compound, symmetry, method, formation energy from the elements [eV/atom]
monoclinic NdY3S6, #11, ML-vdW-DF-cx, -2.25
monoclinic Ga17Sn8As2IrO38, #5, ML-r2SCAN0, -1.81
trigonal SmTa26BC26, #164, ML-r2SCAN, -0.65
rhombohedral Au3Zn2Al2, #166, ML-r2SCAN, -0.31